Estimated by a model fitted to DFT

| formula | space group | case | functional | complex binding energy for O_i[2-] + vanadium_i[-] → (O_i-vanadium_i)[3-] (> 0 is attractive) [eV] |
|---|---|---|---|---|
| monoclinic HfO2 | P21/c | interstitial O next to interstitial vanadium (V, which isn't a vacancy) | estimated hybrid DFT (HSE06) | -0.02 |